A machine-learned model estimated all of the following values to approximate the stated functional; they are not calculations or measurements. Some random noise has been added.

If you need the best-site segregation energy for one Ni atom in an interstitial position placed at the a-HfO2-on-Si3Ge(001) interface (remark: an idealized interface; a learned potential made the glass), ML-predicted r2SCAN gives 0.2 eV.
Property: segregation energy; system: an extra vanadium atom between lattice sites at the BaGe6/Si(001) interface (remark: an idealized interface); ML-predicted r2SCAN value: -1.50 eV.
The ML-predicted r2SCAN number for the best-site segregation energy of substitutional Ga on the Si site at the junction of BaSi and Si(001) (remark: an idealized interface) is -1.1 eV.
The ML-predicted HSE06 data give the E_bind (neutral defects, positive = bound) for the complex formed by sulfur substituting for nitrogen and bismuth substituting for boron (S_N–Bi_B) in h-BN as 2.9 eV.
ML-predicted HSE06 predicts the binding energy (positive if they attract) (between neutral defects) for a substitutional palladium dopant adjacent to a vanadium interstitial defect in Si to be 1.9 eV.
Estimated binding energy of the complex (positive means attraction) for neutral defects for the Ag_i-Sr_Cu associate in cuprite Cu2O (ML-predicted HSE06): 0.8 eV.
Result for Ru(0001) in contact with Ti-ended tetragonal perovskite-structured PbTiO3(100) across an interface containing 5.4 B atoms per square nanometre (remark: this method failed a lab check: a work of adhesion's change between two substrates), ML-predicted r2SCAN+rVV10 level, impurity-modified work of separation: about 2.46 J/m^2.
Applied to an extra Cu atom between lattice sites at an interface site in the PdSi (MnP type)/SiGe(110) stack (remark: an idealized interface), ML-predicted r2SCAN gives the interfacial segregation energy (energy at the preferred interface site, taking the semiconductor interior as zero) as -1.8 eV.
In ML-predicted HSE06, the binding energy for neutral pair from neutral constituents (positive means attraction) associated with the Bi_{P}-Cr_{i} complex in zinc-blende InP (F-43m) is about 0.2 eV.
Entry for interstitial W bound to a single Sb4V defect in diamond cubic Si (Fd-3m): ML-predicted HSE06 interstitial binding energy (relative to the existing neutral cluster and a distant neutral interstitial, positive if bound) = about 1.2 eV.
Modelling the Se-B pair (Se_Te–B_i) in CdTe with ML-predicted HSE06, one finds that the complex binding energy for neutral pair from neutral constituents (energy cost of separating the pair) is about 1.20 eV.
The ML-predicted HSE06 prediction for the binding energy for neutral pair from neutral constituents (energy released on pairing) of As incorporated on the La sublattice next to Co incorporated on the La sublattice in hexagonal La2O3 (P-3m1, trigonal) is 0.8 eV.
